Approximate values from a learned model for known or invented materials (not calculations)

We ran ML-r²SCAN, of the electrons alone, at long wavelengths on orthorhombic USbCl2F4 (space group Cmcm) and found that its optical anisotropy Δn is 0.237. When orthorhombic CsNaSc2MnNi2O7 (space group Cccm) is calculated with ML-r²SCAN+U and HSE06, the optical anisotropy Δn is 0.092. We ran ML-r²SCAN+U and HSE06 on tetragonal Sr2Pb(OH)6 (space group I-4m2) and found that its optical anisotropy Δn is 0.019. We ran ML-HSE06 on orthorhombic SrCaSc4O8 (strontium calcium scandium oxide) (space group Imm2) and found that its optical anisotropy Δn is 0.042. We ran ML-PBE0, of the electrons alone, at long wavelengths on monoclinic RbTlEr4Ta2W4O24 (space group C2) and found that its optical anisotropy Δn is 0.058. When monoclinic RbNa2PO4 (space group P2_1/c) is calculated with ML-r²SCAN, of the electrons alone, at long wavelengths, the optical anisotropy Δn is 0.009. We ran ML-r²SCAN+U and HSE06 on Ba2MnB6O12 (space group R-3) and found that its optical anisotropy Δn is 0.125. We ran ML-r²SCAN+U and HSE06 on monoclinic Mg2FeGa3O8 (magnesium iron gallium oxide) (space group P2_1) and found that its optical anisotropy Δn is 0.043.